Surrogate-model predictions

1. Y3Al5O12 (Ia-3d), 0 state of Cu(i), garnet: estimated r2SCAN hopping barrier for long-range diffusion 0.29 eV
2. SiC, Zr_int^+2, 4H: ML-r2SCAN migration barrier 2.25 eV
3. AlN (P63mc), bromine migration by the vacancy mechanism, wurtzite, on N's site, paired with a vacancy of N, charge +3: ML-predicted r2SCAN migration barrier 4.6 eV
4. tetragonal zirconium oxide (P4_2/nmc, No. 137), interstitial vanadium diffusion, +3 charge state: surrogate r²SCAN migration barrier 2.06 eV